Output of a DFT surrogate for possibly hypothetical materials

With ML-DFT (r2SCAN), we obtain for Ti10Si7Ni17Os2 (I4mm, #107) a Drude plasma energy ħΩ_p of 1.84 eV. Calculations on P-3m1 SiTe2(0001) on P-3m1 ZnCl2(0001) with ML-r2SCAN+rVV10 with HSE06 band edges (remark: this method failed a lab check) yield an electron barrier height of 1.68 eV. Calculations on zirconium zinc oxynitride glass (Zr0.97Zn0.03O1.006N0.643) with ML-r2SCAN+rVV10 (remark: a learned potential made the glass) yield a mass density ρm of 5.59 g cm⁻³. Calculations on the (01-12) surface of Ba2Pt3In (R-3m) with ML-DFT (PBEsol) yield a work function Φ of 2.71 eV. With ML-r2SCAN+rVV10, we obtain for the tetragonal CuAu (101)/SiC (110) (F-43m) interface (remark: this method failed a lab check) a W_sep of 2.53 J m⁻². With ML-r2SCAN with HSE06 band edges, we obtain for Ru_Si in HgCu2SiTe3S (Cm, #8) (under the most favorable growth conditions for the defect) (remark: further charges may be stable) a defect formation energy E^f for a mid-gap Fermi level of 2.26 eV. With ML-r2SCAN on a learned potential's paths, we obtain for diffusion of interstitial Ra in WZrRaO6 (P-31c, #163) (ion charge: 2, path: the easiest) a diffusion barrier of 0.78 eV. With ML-DFT (r2SCAN), we obtain for crystalline TcAlC2 on amorphous HfO2 (remark: a learned potential made the glass) a work per unit area to separate the interface without relaxation of 2.31 J m⁻². Calculations on a dilute Ru solute in Nb (Im-3m) with ML-DFT (r2SCAN) yield a ΔH_sol (elemental solute reference) of -1.14 eV. Calculations on ZnTmCsTe3 (Cmcm, #63) with ML-hybrid DFT (HSE06) yield an ε∞ of 5.91. With ML-r2SCAN+rVV10 with HSE06 band edges, we obtain for tetragonal ThCl4 (101) with a hexagonal Pd2Si (10-10) overlayer (remark: this method failed a lab check) an electron barrier height of 1.40 eV. Calculations on CsKTa2As6Ir2Ru2 (C2/m, #12) with ML-DFT (r2SCAN) yield a Drude plasma energy ħΩ_p of 2.25 eV. With ML-r2SCAN+rVV10, we obtain for Bi15Li15Sr10Ra2Ba3 (P63/mcm, #193) a CBM effective mass of 0.40 m_e. With ML-DFT (r2SCAN), we obtain for InZnY4 (F-43m, #216) an E_form of -0.36 eV atom⁻¹. Calculations on a (130)-oriented ZrGe surface (Cmcm, #63) with ML-r2SCAN+rVV10 yield a work function Φ of 4.13 eV. With ML-r2SCAN+rVV10, we obtain for C16H9MnO6 (P-1) an effective mass (holes) of 25.9 m_e. With ML-r2SCAN+rVV10, we obtain for monolayer MoSSe (Se side down) on Cd(10-10) an energy per unit area to separate the interface into unrelaxed slabs of 0.43 J m⁻². Calculations on In_Sn in SnZn2Se4 (I-4, #82) (under the most favorable growth conditions for the defect) with ML-r2SCAN+rVV10 with HSE06 band edges (remark: further charges may be stable) yield a defect formation energy E^f for a mid-gap Fermi level of 0.30 eV. With ML-HSE06 + SOC, we obtain for the InGaP (In content 50%)–In0.375Ga0.625As0.0625P0.9375 heterointerface, coherently strained to (001)-oriented Si0.5625Ge0.4375 (remark: this method failed a lab check) a hole barrier from In0.5Ga0.5P into In0.375Ga0.625As0.0625P0.9375 of -0.03 eV. Calculations on Sn2ScNaO6 (Pmc21, #26) with ML-PBE0 yield an ε∞ of 3.75. With ML-r2SCAN+rVV10, we obtain for ML MoSSe (S side down) supported on Pb (100) an energy per unit area to separate the interface into unrelaxed slabs of 0.42 J m⁻². With ML-r2SCAN with HSE06's shift, we obtain for Si0.79Zn0.21Ox glass (remark: a learned potential made the glass; this method failed a lab check) a predicted band gap energy by the Tauc method of 5.14 eV. With ML-DFT (r2SCAN), we obtain for TiZrHfO6 (Fddd, #70) an E_form of -3.57 eV atom⁻¹. Calculations on SrZr4P6O24 (R-3, #148) with ML-DFT (r2SCAN) (remark: without LO-TO splitting) yield a highest-frequency Γ mode without LO–TO splitting of 1222 cm^-1.